* Cu4S10Ti3Zr (#146): ML-r²SCAN clamped-ion dielectric permittivity ε(∞) 15